Machine-learning estimates, not calculations

## m-hafnium(IV) oxide, Cd-Mn pair (Cd_Hf–Mn_Hf)
ML-predicted DFT-HSE06 results
remark: shallow levels aren't counted
(4-/3-) thermodynamic transition level above the valence band edge: 3.38 eV

## cadmium(II) telluride, Mg-Ti pair (Mg_Cd–Ti_Cd)
ML-estimated DFT-HSE06 results
remark: shallow levels aren't counted
(0/+) thermodynamic transition level above the valence band edge: 0.84 eV

## magnesium monoxide, Li-N pair (Li_Mg–N_O)
ML-predicted DFT-HSE06 results
remark: shallow levels aren't counted
(2-/-) thermodynamic transition level above the valence band edge: 3.29 eV

## β-gallium sesquioxide in C2/m, monoclinic, Ti-F pair (Ti_Ga–F_i)
ML-DFT-HSE06 results
remark: shallow levels aren't counted
(0/+) thermodynamic transition level above the valence band edge: 0.78 eV

## monoclinic zirconium(IV) oxide in P21/c, monoclinic, In-Ti pair (In_Zr–Ti_Zr)
surrogate DFT-HSE06 results
remark: shallow levels aren't counted
(2-/-) thermodynamic transition level above the valence band edge: 3.98 eV

## rutile SnO2 in P42/mnm, Ni on Sn's site next to interstitial C
surrogate DFT-HSE06 results
remark: shallow levels aren't counted
(0/2+) thermodynamic transition level above the valence band edge: 2.43 eV

## 4H-SiC in P63mc, Be on C's site next to Ga on C's site
ML-DFT-HSE06 results
remark: shallow levels aren't counted
(0/+) thermodynamic transition level above the valence band edge: 0.84 eV

## rutile germanium(IV) oxide, Y-C pair (Y_Ge–C_i)
ML-estimated DFT-HSE06 results
remark: shallow levels aren't counted
(+/3+) thermodynamic transition level above the valence band edge: 1.9 eV

## bixbyite diindium trioxide, Te-Cl pair (Te_O–Cl_i)
ML-predicted DFT-HSE06 results
remark: shallow levels aren't counted
(+/3+) thermodynamic transition level above the valence band edge: 1.01 eV

## ceria (cerium(IV) oxide), sodium at an interstitial site neighboring cerium-site germanium
estimated DFT-HSE06 results
remark: shallow levels aren't counted
(-/+) thermodynamic transition level above the valence band edge: 2.94 eV

## gallium mononitride, Ge-C pair (Ge_Ga–C_i)
surrogate DFT-HSE06 results
remark: shallow levels aren't counted
(2+/3+) thermodynamic transition level above the valence band edge: 0.58 eV

## zinc-blende GaAs in F-43m, F on As's site next to N on As's site
estimated DFT-HSE06 results
remark: shallow levels aren't counted
(0/+) thermodynamic transition level above the valence band edge: 0.67 eV

## β-trisilicon tetranitride, O-Si pair (O_N–Si_i)
ML-predicted DFT-HSE06 results
remark: shallow levels aren't counted
(3-/2-) thermodynamic transition level above the valence band edge: 5.46 eV

## cubic diamond (carbon), defect pair of a H interstitial defect and a vanadium interstitial defect
surrogate DFT-HSE06 results
remark: shallow levels aren't counted
acceptor ionization energy (-/0): 5.25 eV

## elemental silicon, Mo-Li pair (Mo_Si–Li_i)
estimated DFT-HSE06 results
remark: shallow levels aren't counted
(+/2+) thermodynamic transition level above the valence band edge: 0.32 eV

## boron nitride in F-43m, cubic, Ag-Li pair (Ag_B–Li_i)
surrogate DFT-HSE06 results
remark: shallow levels aren't counted
acceptor ionization energy (-/0): 1.75 eV

## zinc monoxide, As-In pair (As_O–In_Zn)
surrogate DFT-HSE06 results
remark: shallow levels aren't counted
(+/2+) thermodynamic transition level above the valence band edge: 0.38 eV

## α-quartz silicon(IV) oxide in P3221, trigonal, Be-Na pair (Be_Si–Na_i)
estimated DFT-HSE06 results
remark: shallow levels aren't counted
(0/+) thermodynamic transition level above the valence band edge: 0.91 eV

## diamond-cubic Ge in Fd-3m, Sn on Ge's site next to interstitial N
surrogate DFT-HSE06 results
remark: shallow levels aren't counted
acceptor ionization energy (-/0): 0.67 eV

## 2H-tungsten(IV) selenide, Te-H pair (Te_Se–H_i)
ML-estimated DFT-HSE06 results
remark: shallow levels aren't counted
(0/+) thermodynamic transition level above the valence band edge: 1.36 eV

## cubic Sc2O3 in Ia-3, Ca on Sc's site next to a vacancy of Sc
estimated DFT-HSE06 results
remark: shallow levels aren't counted
(2-/-) thermodynamic transition level above the valence band edge: 2.02 eV

## indium gallium zinc oxide in P2/m, monoclinic, Zn-vacancy pair (Zn_Ga–V_Zn), an ordered alloy
ML-predicted DFT-HSE06 results
remark: shallow levels aren't counted
(3-/2-) thermodynamic transition level above the valence band edge: 1.67 eV

## zinc telluride, Ti-Y pair (Ti_Zn–Y_Zn)
surrogate DFT-HSE06 results
remark: shallow levels aren't counted
(0/+) thermodynamic transition level above the valence band edge: 1.92 eV

## alpha-aluminum(III) oxide in R-3c, rhombohedral, C-Li pair (C_O–Li_Al)
surrogate DFT-HSE06 results
remark: shallow levels aren't counted
(5+/6+) thermodynamic transition level above the valence band edge: 0.05 eV

## cubic boron monoarsenide in F-43m, cubic, As-F pair (As_B–F_As)
ML-estimated DFT-HSE06 results
remark: shallow levels aren't counted
(0/+) thermodynamic transition level above the valence band edge: 0.54 eV

## ordered Hf0.5Zr0.5O2 in Pc, monoclinic, F-N pair (F_O–N_i), an ordered alloy
estimated DFT-HSE06 results
remark: shallow levels aren't counted
acceptor ionization energy (-/0): 5.03 eV

## red copper oxide in Pn-3m, cubic, Na-P pair (Na_Cu–P_Cu)
estimated DFT-HSE06 results
remark: shallow levels aren't counted
(+/2+) thermodynamic transition level above the valence band edge: 0.58 eV

## 2H-moly disulfide, Na-Ni pair (Na_i–Ni_i)
ML-predicted DFT-HSE06 results
remark: shallow levels aren't counted
(+/2+) thermodynamic transition level above the valence band edge: 0.31 eV

## ZrSiO4 in I41/amd, Ga on Zr's site next to Hf on Zr's site
ML-predicted DFT-HSE06 results
remark: shallow levels aren't counted
acceptor ionization energy (-/0): 0.69 eV

## HfSiO4 in I41/amd, W on Si's site next to a vacancy of O
ML-estimated DFT-HSE06 results
remark: shallow levels aren't counted
(0/+) thermodynamic transition level above the valence band edge: 4.46 eV

## C-type yttrium sesquioxide, Ga-Co pair (Ga_Y–Co_i)
estimated DFT-HSE06 results
remark: shallow levels aren't counted
(0/+) thermodynamic transition level above the valence band edge: 4.17 eV